# Approximate values from a learned model for real and hypothetical materials (not calculations)

According to an ML model of a learned potential, amorphous La49Si34Ni17 oxide has a density of 4.88 g/cm³.
At the ML model of a learned potential level, amorphous As41Ga8S51 shows a density of 3.34 g/cm³.
At the ML model of a learned potential level, melt-quenched amorphous As$_{7}$Sb$_{27}$Se$_{66}$ shows a density of 4.99 g/cm³.
According to an ML model of a learned potential, melt-quenched amorphous Ga$_{13}$S$_{34}$Sb$_{53}$ has a density of 5.03 g/cm³.
At the ML model of a learned potential level, melt-quenched amorphous Mg$_{0.59}$Si$_{0.3}$Ti$_{0.11}$O$_{x}$N$_{y}$ (N/(N+O) = 0.1) shows a density of 2.95 g/cm³.
At the ML model of a learned potential level, amorphous Ge20Sb23Se41S16 shows a density of 4.51 g/cm³.
According to an ML model of a learned potential, melt-quenched amorphous Si$_{0.98}$La$_{0.02}$O$_{x}$N$_{y}$ (N/(N+O) = 0.12) has a density of 2.42 g/cm³.
According to an ML model of a learned potential, amorphous Si40Ti38Sc22 oxide has a density of 3.20 g/cm³.
According to an ML model of a learned potential, amorphous Si43Ta43Ti14 oxide has a density of 4.38 g/cm³.
At the ML model of a learned potential level, melt-quenched amorphous Ga$_{0.48}$La$_{0.27}$Mg$_{0.25}$O$_{1.375}$ shows a density of 4.70 g/cm³.
At the ML model of a learned potential level, melt-quenched amorphous Si$_{0.92}$Ta$_{0.08}$O$_{x}$N$_{y}$ (N/(N+O) = 0.35) shows a density of 3.09 g/cm³.
According to an ML model of a learned potential, melt-quenched amorphous Ga$_{54}$Sb$_{7}$Te$_{39}$ has a density of 5.14 g/cm³.